Learned estimates of DFT results for real and hypothetical materials (not first-principles results)

* InP/In0.3125Al0.6875As0.5P0.5 on GaAs(110): ML-HSE06+SOC (remark: this method failed a lab check) electron barrier from the first layer into the second 0.26 eV
* ZrB₂ in contact with 6H-SiC(0001): ML-DFT-r2SCAN interface energy 1.52 J/m²
* Ba₂Li₂In₂Hg₂Te₄Se (space group P1, triclinic), In–Li antisite pair, charge: 0: ML-r²SCAN+rVV10 energy to exchange two nearby atoms 0.50 eV
* aluminum containing dissolved boron at 500 kelvin: ML-DFT-r2SCAN free energy of segregation to grain boundaries -0.84 eV
* Ca2Y2O5 (space group Cmcm): ML-r²SCAN+U+rVV10 bulk modulus 126 GPa
* TiO₂(110) (P4₂/mnm)/Cs₂TeCl₆(110) (Fm3̄m) heterojunction: ML-r²SCAN+rVV10 with HSE06 band edges valence offset (film less substrate) -0.71 eV
* crystalline Hf₃AlC₄/amorphous HfO₂ interface, interfacial oxygen 4.5 nm⁻²: ML-DFT-r2SCAN (remark: a learned potential made the glass) unrelaxed work of separation 3.66 J/m²
* BaTiO₃(112̄0) (R3m)/ZnO(0001)B (P6₃mc) heterojunction, fit 2: ML-r²SCAN+rVV10 with HSE06 band edges valence offset (film less substrate) -0.29 eV
* Bi₂TeO₆(010) (Cmce)/ZnS(100) (F4̄3m) heterojunction, fit 2: ML-r²SCAN+rVV10 with HSE06 band edges valence offset (film less substrate) -1.07 eV
* SrCa5As4 (space group C2/m): ML-r²SCAN+rVV10 hole mass 0.50 m_e
* Rb₃TaV₂P₃ (space group Pnma, orthorhombic): ML-DFT-r2SCAN (remark: without LO-TO splitting) highest zone-center phonon 438 cm-1
* Ca₂N in contact with AlGaN₂(0001̄): ML-r²SCAN with HSE06 band edges (remark: this method failed a lab check) electron barrier 2.66 eV
* Be2Sn2As3P (space group C2), Sb on Sn's site, in the growth that favours it most: ML-r²SCAN with HSE06 band edges (remark: further charges may be stable) formation energy with Fermi level in mid gap 1.07 eV
* Pb₂HgO₂I₂ (space group C2/m, monoclinic): ML-HSE06, on the structure from r²SCAN electronic permittivity 5.85
* Sr6Bi2NS (space group Fm-3m), (110) surface: ML-DFT-r2SCAN surface energy 0.51 J/m2
* KRhCdH₆ (space group P312, trigonal), (112̄0) slab, from the bulk band edges: ML-DFT-HSE06 ionization potential 5.96 eV
* (Ba,V)Ox-inserted amorphous SiO₂/HfO₂ (inserted cations: 75% Ba, 25% V): ML-DFT-r2SCAN (remark: a learned potential made the glass; this method failed a lab check; the HfO2 is largely crystalline) threshold shift -1.138 V
* V₅Cr₃Ga₃Ni (space group P4/nmm, tetragonal): ML-DFT-r2SCAN formation energy -0.17 eV/atom
* Ag₂TeS₃ (space group Cc, monoclinic), interstitial hydrogen atom (Hᵢ): an ML model of the study of a defect (r²SCAN, against HSE06's band edges) (remark: further charges may be stable) defect's formation energy in mid-gap, under the growth that favours it 1.14 eV
* TiSO4 (space group Fmm2), (111) surface: ML-DFT-r2SCAN ionization potential 6.90 eV
* K4BiHF6 (space group P-1): ML-DFT-HSE06 predicted band gap 5.78 eV
* LiAgTe (space group Pnma), Ag vacancy: ML-r²SCAN+rVV10 with HSE06 band edges (remark: further charges may be stable) transition level above valence band (0/-1) 0.01 eV
* Ti₂FeNiCu₂Al₂ (space group P4̄m2, tetragonal): ML-DFT-r2SCAN plasma frequency 3.20 eV
* Pd(100) (Fm3̄m) on a Bi₂GeTe₄(0001) (R3̄m) substrate: ML-r²SCAN+rVV10 with HSE06 band edges (remark: this method failed a lab check) electron barrier -0.14 eV